Output of a DFT surrogate for real and hypothetical materials.

With an ML model of the study of adsorption in HSE06 (starting from r2SCAN's structures), we obtain for the (0001) surface of BaZrPt2Ti2 (space group P63/mmc) a H adsorption energy (HSE06) of -0.6 eV.
Calculations on the (102) facet of C18H20N2 (space group P-4, no. 81) with ML-RPBE yield a H adsorption energy (RPBE) of 0.6 eV.
With ML-RPBE, we obtain for the (102) facet of CaYPdCu (space group Amm2, no. 38) a H adsorption energy (RPBE) of -0.5 eV.
Calculations on the (110) facet of F5As4 (space group I4/m, no. 87) with an ML model of the study of adsorption in HSE06+D4 (starting from r2SCAN's structures) yield a H adsorption energy (HSE06+D4) of 0.2 eV.
Calculations on the (021) facet of Sc4MgB6 (space group Cmmm, no. 65) with an ML model of the study of adsorption in HSE06+D4 (starting from r2SCAN's structures) yield an O adsorption energy (HSE06+D4) of -3.4 eV.
Calculations on the (100) surface of La8SiN7 (space group Fm-3m) with ML-RPBE yield a H adsorption energy (RPBE) of -0.7 eV.
Calculations on the (001) facet of BaSiN2 (space group I-42d, no. 122) with ML-RPBE yield a N adsorption energy (RPBE) of 1.0 eV.
Calculations on the (111) surface of YPd3 (space group Pm-3m) with ML-RPBE yield a H adsorption energy (RPBE) of -0.6 eV.
With an ML model of the study of adsorption in HSE06 (starting from r2SCAN's structures), we obtain for the (110) facet of ZrTiN2 (space group P4/mmm, no. 123) a N adsorption energy (HSE06) of 0.7 eV.
Calculations on the (100) facet of Co20Al3B6 (space group Fm-3m, no. 225) with an ML model of the study of adsorption in HSE06 (starting from r2SCAN's structures) yield an adsorption energy E_ads of CO calculated with the HSE06 hybrid functional of -2.1 eV.
With an ML model of the study of adsorption in HSE06 (starting from r2SCAN's structures), we obtain for the (100) facet of SrHfO3 (strontium hafnate) (space group Pnma, no. 62) a H adsorption energy (HSE06) of 0.9 eV.
Calculations on the (100) facet of Ti3B (space group P4_2/n, no. 86) with ML-DFT (r2SCAN) yield a CO adsorption energy (r2SCAN) of -3.7 eV.
Calculations on the (10-10) facet of Zr6Ti4Ga2C4N (space group P6_3/mmc, no. 194) with an ML model of the study of adsorption in HSE06+D4 (starting from r2SCAN+rVV10's structures) yield a HSE06-D4 adsorption energy of CO of -2.5 eV.
With ML-DFT (r2SCAN), we obtain for the (111) facet of Zr5Ge3N2 (space group Pn-3, no. 201) an oxygen adsorption energy calculated with the r²SCAN functional of -2.3 eV.
With ML-RPBE, we obtain for the (131) facet of Zn3Cu4Ge9Ir2Rh6 (space group Cmmm, no. 65) a N adsorption energy (RPBE) of 0.8 eV.
With an ML model of the study of adsorption in HSE06+D4 (starting from r2SCAN's structures), we obtain for the (211) facet of Ti3MnC4 (space group Pm-3m, no. 221) a N adsorption energy (HSE06+D4) of -1.0 eV.
With ML-RPBE, we obtain for the (201) facet of Nb2MoB2 (space group P4/mbm, no. 127) a N adsorption energy (RPBE) of -1.5 eV.
Calculations on the (100) facet of La3SnSi (space group Cmmm, no. 65) with ML-DFT (r2SCAN) yield a H2O adsorption energy (r2SCAN) of -1.0 eV.
Calculations on the (010) facet of ZrCr2 (space group Cmmm, no. 65) with ML-RPBE yield a N adsorption energy (RPBE) of -2.4 eV.
With ML-DFT (r2SCAN), we obtain for the (010) facet of Cu2InS3 (space group Cc, no. 9) an oxygen adsorption energy calculated with the r²SCAN functional of 1.9 eV.
With an ML model of the study of adsorption in HSE06 (starting from r2SCAN's structures), we obtain for the (10-11) facet of SmTaB4 (space group P6/mmm, no. 191) an adsorption energy E_ads of CO calculated with the HSE06 hybrid functional of -2.0 eV.
With an ML model of the study of adsorption in HSE06+D4 (starting from r2SCAN+rVV10's structures), we obtain for the (20-21) facet of PrMg6In5Ni2Bi3 (space group P6_3mc, no. 186) a S adsorption energy (HSE06+D4) of -2.1 eV.
With an ML model of the study of adsorption in HSE06+D4 (starting from r2SCAN's structures), we obtain for the (01-18) surface of Mg5Ta3Ba8 (space group R-3m) a F adsorption energy (HSE06+D4) of -3.0 eV.
Calculations on the (011) surface of BaCaZn (space group Cmcm) with ML-RPBE yield an O adsorption energy (RPBE) of -2.3 eV.